# Predictions of a model fitted to DFT for known or invented materials (not first-principles results)

Compound  Theory  Remark  Result
In₀.₇₅Al₀.₂₅As₀.₆₂₅Sb₀.₃₇₅/InGaAs (In content 43.75%) heterostructure, (110) orientation, at the in-plane lattice constant of In₀.₈₇₅Al₀.₁₂₅P  ML-HSE06 + SOC  this method failed a lab check  ΔEc (In₀.₄₃₇₅Ga₀.₅₆₂₅As relative to In₀.₇₅Al₀.₂₅As₀.₆₂₅Sb₀.₃₇₅) -0.31 eV
InAlP (In content 50%)/MgSeTe (Te content 50%) heterostructure, (001) orientation, at the in-plane lattice constant of GaSb  ML-HSE06 + SOC  this method failed a lab check  ΔEc (MgSe₀.₅Te₀.₅ relative to In₀.₅Al₀.₅P) 0.76 eV